Task: estimate the ML-HSE06 result for ZrPbBa$_{2}$O$_{6}$ (space group R3m).
Answer: high-frequency dielectric constant 4.50

Task: estimate the ML-r2SCAN result for Ba3Sr4In (space group P4/mmm).
Answer: predicted band gap E$_{g}$ 0.00 eV

Task: estimate the ML-r2SCAN result for Tc in Ni at 500 K.
Answer: Gibbs free energy of grain boundary segregation -0.22 eV

Task: estimate the ML-HSE06 result for AlGePo (space group R-3m).
Answer: high-frequency dielectric constant 10.2

Task: estimate the ML-r2SCAN+rVV10 with HSE06 band edges result for an orthorhombic Ca$_{2}$Ge(011)/rhombohedral BaTiO$_{3}$(11$\bar{2}$0) heterostructure, fit 2.
Answer: hole barrier from the film into the substrate 3.51 eV

Task: estimate the ML-r2SCAN result for the (0001) surface of Hf6Sn2O (space group P-3m1).
Answer: vacuum work function 4.09 eV

Task: estimate the ML-r2SCAN result for CsP2TeO8 (space group C2/m).
Answer: CBM effective mass 3.2 m0

Task: estimate the ML-r2SCAN result for the (0001) Dy$_{5}$CoB$_{6}$O$_{18}$ surface (space group P$\bar{3}$) (from the bulk band edges) (remark: 4f levels left out).
Answer: IP 6.63 eV

Task: estimate the ML-r2SCAN+rVV10 result for the VAgBi$_{2}$S$_{6}$ bilayer (remark: this method failed a lab check).
Answer: work of adhesion 0.360 J m⁻²

Q: What does ML-r2SCAN give for Zn$_{5}$Zr$_{4}$Y (space group P4/mmm)?
A: The plasma frequency ω$_{p}$ is 2.24 eV.

Task: estimate the ML-r2SCAN result for ZnAuPdZr (space group F$\bar{4}$3m).
Answer: plasma frequency ω$_{p}$ 5.43 eV

Task: estimate the ML-r2SCAN result for In$_{10}$Ni$_{5}$Fe$_{4}$ (space group P4/m).
Answer: K$_{0}$ 107 GPa